{"formula": "Pt2TeSe4", "sg": "Pm", "xc": "ML-r2SCAN+rVV10", "Drude plasma energy ħΩ_p [eV]": 1.75}